Estimates, from a fitted model

compound | ML-estimated volume per atom [Å³]
Ba2SeS2O6 is 17.4
Rb2Zn0.15H4Pd0.85 is 19.5
CaCoSiHO5 is 10.0
B5Ga2F21 is 12.0
KMgP2BO8 is 12.5
Cd(TbC)2 is 17.7
V0.99Cr0.01 is 13.8
NaInFe2O5 is 11.5
K2TiSn3O9 (P-3c1) is 14.1
Fe2.71V0.29Ge is 12.2
NdH6C3O7.2S1.8 (P-1) is 11.1
ScFe is 16.3
Cu2H3O3F is 9.3
Ti0.862Ta0.238Al0.873Sn0.027 (P4/mmm) is 16.7
PdPb4 is 26
NaLiSe is 20